These calculated values have been blurred a little, so none is exact.

With the approximate r²SCAN functional, the dopant segregation energy (interface minus Si bulk) for interstitial F at the Ge/Si(001) interface (at a coverage of 1.69 × 10¹⁴ atoms cm⁻²) works out to about -0.2 eV.
For the vacancy-molybdenum pair (Vac_W–Mo_W) in 2H-WSe2, the binding energy (positive = bound) for neutral pair from neutral constituents expected from approximate HSE is about 0.03 eV.
If you need the trap level E_t − E_v (−/0) for the hafnium-hafnium pair (Hf_Al–Hf_Al) in rhombohedral LaAlO3 (R-3c, no. 167) (remark: the host may rearrange around Hf_Al–Hf_Al(0); the host may rearrange around Hf_Al–Hf_Al(-1); at or just beyond a band edge in HSE06), approximate PBE0 gives 5.69 eV.
Next is the P-on-As substitutional defect at the interface of In0.5Al0.5As on (001)-oriented In0.5Ga0.5As (at a coverage of 1.44 × 10¹⁴ atoms cm⁻²), where approximate r²SCAN puts the partition energy E_part (in In0.5Al0.5As − in In0.5Ga0.5As) at about -0.07 eV.
Entry for the silicon-aluminum pair (Si_Y–Al_Y) in cubic Y2O3 (Ia-3, no. 206): approximate HSE binding energy (positive = bound) for neutral pair from neutral constituents = 0.73 eV.
Estimated conduction band offset (MgGeAs2 relative to TlSbTe2) for a magnesium germanium arsenide (110)/thallium antimony telluride (10-11) junction (approximate r²SCAN+rVV10 with HSE06 band edges): about 0.87 eV.
When Mg in Mo at 450 K is treated with approximate r²SCAN, the E_seg,min is -0.7 eV.
Note on F on O's site next to Mg on Sc's site in cubic Sc2O3 (Ia-3): binding energy (positive = bound) for neutral pair from neutral constituents with approximate HSE is 5.07 eV.
With the approximate PBE0 functional, the binding energy (positive = bound) for (Hf_Al–Li_Al)[0] from Hf_Al[+] + Li_Al[−] for the lithium-hafnium pair (Li_Al–Hf_Al) in wurtzite AlN works out to 0.72 eV.
Entry for a Ga0.25In0.75As/InP0.9375As0.0625 heterostructure, strained to InP (001): approximate HSE06 + spin-orbit coupling conduction band offset (InAs0.0625P0.9375 relative to In0.75Ga0.25As) = 0.30 eV.
Evaluating the ΔE relative to the closest pair (lowest found, q = -1, d = 3.85 Å) for the yttrium-magnesium pair (Y_Al–Mg_Al) in sapphire (Al2O3) with approximate r²SCAN gives 0.04 eV.
Modelling an In0.5625Al0.4375As0.8125Sb0.1875/gallium antimonide heterostructure, strained to GaSb (001) with approximate HSE06 + spin-orbit coupling, one finds that the conduction band offset (GaSb relative to In0.5625Al0.4375As0.8125Sb0.1875) is 0.46 eV.
